Estimates for ideal, clean interfaces

Calculations on Zr9S2(001) [I4_1/amd] on Nb2B3(010) [Cmcm] with surrogate r2SCAN+rVV10 yield a work of separation (WoS) of 4.06 J/m2. Calculations on P4/mmm Ba2Nb5O9(001) on P63/mmc YCuO2(11-20) with surrogate r2SCAN+rVV10 (remark: this method failed a lab check: work of separation) yield a work of separation (WoS) of 1.55 J/m2. With surrogate r2SCAN+rVV10, we obtain for NdCd(110) [Pm-3m] on LaAlO3(11-20) [R-3c] (remark: this method failed a lab check: work of separation) a work of separation (WoS) of 1.79 J/m2. Calculations on Ag2F(10-10) [P-3m1] on BeTe(110) [F-43m] with surrogate r2SCAN+rVV10 (remark: this method failed a lab check: work of separation) yield a work of separation (WoS) of 1.78 J/m2. Calculations on Ag2F(01-11) [P-3m1] on ZrO2(101) [P4_2/nmc] with surrogate r2SCAN+rVV10 (remark: this method failed a lab check: work of separation) yield a work of separation (WoS) of 1.43 J/m2. Calculations on Cu3Au(111) bonded to B-ended VB2(0001) with surrogate r2SCAN+rVV10 (remark: this method has passed no lab check, and failed one on pairs that react) yield an interfacial cleavage energy of 3.17 J/m2. With surrogate r2SCAN+rVV10, we obtain for P6/mmm ScB2(11-20) on P63/mmc NiSb(10-10) a work of separation (WoS) of 2.05 J/m2. With surrogate r2SCAN+rVV10, we obtain for SrMg(111) [Pm-3m] on Ca(111) [Fm-3m] a work of separation (WoS) of 1.08 J/m2.